ML estimates for materials that may not exist:

ML-r2SCAN run on YScHf₂N₄ [No. 63] finished: room-temperature resistivity = 26.8 μΩ-cm
ML-r2SCAN run on Hf5Al4 [I4/m] finished: room-temperature resistivity = 61 μΩ-cm